Surrogate-model predictions

## I4/mcm Ir3Si(101) on I41/amd YSi2(001)
ML-predicted r2SCAN+rVV10 results
ideal work of separation: 4.4 J/m2

## hexagonal ScTe (101̄3) on a hexagonal CrSb (0001) substrate
ML-predicted r2SCAN+rVV10 results
ideal work of separation: 1.5 J/m2